# Learned estimates of DFT results for possibly hypothetical materials (not first-principles results)

stack with a mixed oxide of actinium (75%) and tantalum (25%) between amorphous SiO2 and amorphous HfO2; ML-r²SCAN (remark: a learned potential made the glass; this method failed a lab check; the HfO2 is largely crystalline); change in threshold voltage: -0.50 V
stack with a mixed oxide of samarium (75%) and uranium (25%) between amorphous SiO2 and amorphous HfO2; ML-r²SCAN (remark: a learned potential made the glass; this method failed a lab check; the HfO2 is largely crystalline); change in threshold voltage: -0.33 V
amorphous SiO2/HfO2 with an oxide layer of 75% Ca and 25% Ce; ML-r²SCAN (remark: a learned potential made the glass; this method failed a lab check; the HfO2 is largely crystalline); change in threshold voltage: -0.75 V
stack with a mixed oxide of indium (75%) and gallium (25%) between amorphous SiO2 and amorphous HfO2; ML-r²SCAN (remark: a learned potential made the glass; this method failed a lab check; the HfO2 is largely crystalline); change in threshold voltage: -0.11 V
stack with a mixed oxide of lutetium (75%) and calcium (25%) between amorphous SiO2 and amorphous HfO2; ML-r²SCAN (remark: a learned potential made the glass; this method failed a lab check; the HfO2 is largely crystalline); change in threshold voltage: -0.42 V
stack with a mixed oxide of silver (75%) and holmium (25%) between amorphous SiO2 and amorphous HfO2; ML-r²SCAN (remark: a learned potential made the glass; this method failed a lab check; the HfO2 is largely crystalline); change in threshold voltage: -0.88 V
stack with a mixed oxide of tantalum (75%) and tin (25%) between amorphous SiO2 and amorphous HfO2; ML-r²SCAN (remark: a learned potential made the glass; this method failed a lab check; the HfO2 is largely crystalline); change in threshold voltage: -0.22 V
stack with a mixed oxide of zirconium (75%) and mercury (25%) between amorphous SiO2 and amorphous HfO2; ML-r²SCAN (remark: a learned potential made the glass; this method failed a lab check; the HfO2 is largely crystalline); change in threshold voltage: -0.46 V
stack with a mixed oxide of cesium (75%) and tungsten (25%) between amorphous SiO2 and amorphous HfO2; ML-r²SCAN (remark: a learned potential made the glass; this method failed a lab check; the HfO2 is largely crystalline); change in threshold voltage: -1.72 V
amorphous SiO2/HfO2 with an oxide layer of Pa, at 3.6×10¹⁴ cations/cm²; ML-r²SCAN (remark: a learned potential made the glass; this method failed a lab check; the HfO2 is largely crystalline); change in threshold voltage: -0.21 V
stack with a mixed oxide of gallium (75%) and niobium (25%) between amorphous SiO2 and amorphous HfO2; ML-r²SCAN (remark: a learned potential made the glass; this method failed a lab check; the HfO2 is largely crystalline); change in threshold voltage: 0.09 V